At the ML-r2SCAN+rVV10 level, P42/mnm RuO2(110) on P21/c HfO2(11-1) (remark: this method failed a lab check) shows a work of separation per unit area of 1.7 J/m².
According to ML-r2SCAN with HSE06's shift, amorphous In49Zr26Hf25 oxide (remark: a learned potential made the glass; this method failed a lab check) has an estimated Tauc optical gap of 3.7 eV.
At the ML-r2SCAN+rVV10 with HSE06 band edges level, Fm-3m Al(111) on Pnma GdAlO3(100), fit 2 (remark: this method failed a lab check; 4f levels left out) shows a Schottky barrier to the conduction band of 2.3 eV.
According to ML-DFT-r2SCAN, the (113) surface of MgTl3 [P4/mmm, No. 123] has a surface energy of 0.4 J/m².
At the ML-r2SCAN+U+rVV10 level, CeRuCl6 [P-31m, No. 162] shows an average electron effective mass of 32 m_0.
At the ML-r2SCAN+rVV10 level, C6H18N8O6S2 [P-1, No. 2] shows a bulk modulus K of 19 GPa.
According to ML-DFT-r2SCAN, BaMgIn2Ir [Imm2, No. 44] has a heat of formation of -0.4 eV per atom.
At the ML-r2SCAN+rVV10 with HSE06 band edges level, P63mc ZnO(10-10) on F-43m SiC(111)B shows a VBO (film relative to the substrate) of -1.7 eV.